Neural-network predictions (not simulated directly).

Calculations on CuB₂O₄ (space group P1̄) with ML-r2SCAN+U yield an electronic permittivity of 3.66.
Calculations on SrMnF₆ (space group R3̄m) with ML-HSE06 yield an electronic permittivity of 2.61.
With ML-r2SCAN, we obtain for Ga2SiTe6 (space group C2/c) an electronic permittivity by r2SCAN of 10.0.
Calculations on NaAuHfO₃ (space group C2/c) with ML-r2SCAN yield an electronic permittivity by r2SCAN of 4.70.
With ML-r2SCAN, we obtain for Mg₂ZnWN₄ (space group I4̄2m) an electronic permittivity by r2SCAN of 5.38.
Calculations on BeO (space group I4/m) with ML-HSE06 yield an electronic permittivity of 2.71.
With ML-r2SCAN, we obtain for Rb3Sc3NpS8 (space group R-3m) an electronic permittivity by r2SCAN of 4.90.
With ML-r2SCANh, we obtain for Rb₄Ta₃NbO₁₂ (space group R3) an electronic permittivity of 4.02.
Calculations on TeH₁₇C₅NO₇ (space group R3̄) with ML-r2SCAN and r2SCAN+rVV10 yield an electronic permittivity of 2.68.
Calculations on V₂Cu₂Rh₄W₂O₁₉ (space group Pm) with ML-HSE06 yield an electronic permittivity of 6.43.
With ML-HSE06, we obtain for Gd₈U₉Te₃O₄₈ (space group R3) an electronic permittivity of 4.06.
Calculations on Hf₃PbO₈ (space group Cmmm) with ML-r2SCAN yield an electronic permittivity of 4.85.
With ML-r2SCAN, we obtain for Li₃LaY₂Np₃S₁₂ (space group P1) an electronic permittivity by r2SCAN of 6.37.
Calculations on Ge₂VO₆ (space group C2/c) with ML-HSE06 yield an electronic permittivity of 3.75.
Calculations on AgBF₄ (space group Cmcm) with ML-r2SCAN yield an electronic permittivity of 2.16.
With ML-r2SCAN, we obtain for PrMnO₄ (space group I4₁/amd) an electronic permittivity of 4.42.